Estimates from a network trained on simulations for possibly hypothetical materials (not simulated directly):

ML-r2SCAN meta-GGA gives the (11-20) facet of trigonal Cu5Nb4O15 (space group P-3m1, #164) (from the bulk band edges) a valence band maximum below the vacuum level of 6.4 eV.